# Values estimated by a neural network for materials that may not exist

Calculations on La29.8B12.2O48.2N9.9 glass with ML-r2SCAN with HSE06's shift (remark: a learned potential made the glass; this method failed a lab check) yield a predicted optical band gap Eg from the Tauc plot of 3.87 eV. With ML-hybrid DFT (HSE06), we obtain for Ag4 Cd1 Ge2 Mn1 S8 (P-42m, tetragonal) a predicted band gap Eg of 1.92 eV. With ML-DFT (r2SCAN), we obtain for a neutral Cu vacancy in Ho3Cu7Si4 (R-3m) (Cu-rich) a defect formation enthalpy ΔHf of 0.81 eV. Calculations on the Ba1 Pd1 Pt1 Sn2 (103) surface (P4/nmm, tetragonal) with ML-DFT (r2SCAN) yield a surface energy of 0.82 J/m². With ML-DFT (r2SCAN), we obtain for S at infinite dilution in rhodium (Rh) a solution energy referenced to the solute's elemental chemical potential of 1.07 eV. With ML-r2SCAN+rVV10 with HSE06 band edges, we obtain for AlN(10−10) (wurtzite type) covered by Mo(110) an electron Schottky barrier of 2.79 eV. With ML-DFT (r2SCAN), we obtain for a dilute Zr solute in Sn (I4/mmm) a solution energy referenced to the solute's elemental chemical potential of 0.17 eV. Calculations on the F4 In1 Li1 (110) surface (Pbcn, orthorhombic) with ML-r2SCAN+U+rVV10 yield a valence band maximum below the vacuum level of 9.27 eV. With ML-HSE06, on the structure from r2SCAN+U, we obtain for Cr1 Mo1 O10 Si2 (P4/mnc, tetragonal) an ε∞ of 3.40. With ML-hybrid DFT (HSE06), we obtain for the Hg1 Mg3 S4 (100) surface (P-43m, cubic) (from the bulk band edges) a valence band maximum below the vacuum level of 6.81 eV. With ML-r2SCAN, quasi-harmonic to first order, we obtain for In7 Mg8 Pd10 Pt4 Sr3 (C2, monoclinic) a r²SCAN orientation-averaged coefficient of linear thermal expansion at 300 K of 14.3 ppm/K. With ML-r2SCAN+U+rVV10, we obtain for F7 Si1 V1 (C2/c, monoclinic) an electron effective mass of 30 m_0. Calculations on the La1 O9 V3 (10-2) surface (P2_1/m, monoclinic) (from the bulk band edges) with ML-DFT (r2SCAN) yield a valence band maximum below the vacuum level of 8.04 eV. With ML-DFT (r2SCAN), we obtain for C1 Hf3 Pd1 (Cmcm, orthorhombic) a predicted band gap Eg of 0.00 eV. Calculations on β-Ga2O3(-201) contacted by BaGe with ML-DFT (r2SCAN) yield an interfacial energy of -2.37 J/m². With ML-r2SCAN+rVV10 with HSE06 band edges, we obtain for I-4 Hg2GeSe4(001) on Pnma ScAlO3(001) a barrier height for holes going from Hg2GeSe4 to ScAlO3 of 1.74 eV. Calculations on YAlO3(001) (orthorhombic perovskite type) covered by Fe(110) with ML-r2SCAN+rVV10 (remark: this method failed a lab check) yield an interface separation energy of 1.88 J/m². With ML-DFT (r2SCAN), we obtain for Ca9Te8O24 (R-3) a predicted band gap Eg of 3.11 eV. With ML-HSE06 with spin–orbit coupling, we obtain for the Ga0.75In0.25As/Mg0.4375Hg0.5625S heterojunction, (001) orientation, at the in-plane lattice constant of Zn0.75Cd0.25Se (remark: this method failed a lab check) a barrier height for electrons going from In0.25Ga0.75As to Hg0.5625Mg0.4375S of -0.33 eV. Calculations on the TiB2(0001) [P6/mmm]/SrBi2Ta2O9(100) [Cmc2_1] interface with ML-r2SCAN+rVV10 with HSE06 band edges (remark: this method failed a lab check) yield an electron Schottky barrier of 0.97 eV. With an ML model of the study of a defect (r2SCAN+rVV10, against HSE06's band edges), we obtain for the H_i defect in I6 Pb1 Pt1 (C2/c, monoclinic) (remark: further charges may be stable) a defect formation energy at mid-gap under the most favorable growth conditions of 1.34 eV. With ML-DFT (PBEsol), we obtain for Cu1 La1 Sn3 (Cmmm, orthorhombic) a bulk modulus B of 71 GPa. Calculations on SrF2(110) (fluorite type) covered by CuPd(110) with ML-r2SCAN+rVV10 with HSE06 band edges yield an electron Schottky barrier of 4.40 eV. With ML-r2SCAN+rVV10 with HSE06 band edges, we obtain for 1L BiOCl contacted by ZrN(100) (remark: this method failed a lab check) an electron Schottky barrier of -0.75 eV. Calculations on the As5 Rh2 (100) surface (C2/c, monoclinic) with ML-DFT (r2SCAN) yield a surface energy of 0.85 J/m². Calculations on Si22Y13.4Al3.9O41.8N18.8 glass with ML-DFT (r2SCAN) (remark: a learned potential made the glass) yield a formation energy of -2.62 eV per atom. Calculations on Ia-3 Lu2O3(110) on P63/mmc WSe2(0001) with ML-r2SCAN+rVV10 with HSE06 band edges yield a barrier height for holes going from Lu2O3 to WSe2 of -1.04 eV. With ML-DFT (r2SCAN), we obtain for amorphous Ge74Ta24Y2 oxide (remark: a learned potential made the glass) a formation energy of -2.36 eV per atom. With ML-r2SCAN with HSE06 band edges, we obtain for AlAs(110) contacted by LaPd5 (remark: this method failed a lab check) an electron Schottky barrier of 0.96 eV. Calculations on As7 Bi1 Ga2 In4 (Cc, monoclinic) with ML-r2SCAN+rVV10 yield a predicted band gap Eg of 0.03 eV. Calculations on Ba7 Cu1 S12 Th2 (C2, monoclinic) with ML-hybrid DFT (HSE06) yield an ε∞ of 5.29. Calculations on the V_Te defect in As1 Sc1 Te3 (P2_1/m, monoclinic) with ML-r2SCAN with HSE06 band edges (remark: further charges may be stable) yield a charge-state transition level (+/0) referenced to the VBM of 0.42 eV.